Surrogate-model predictions

1. germanium, nearest-neighbor pair of interstitial Li and a Ge_i interstitial: ML-predicted HSE06 binding energy (positive if they attract) (between neutral defects) 0.56 eV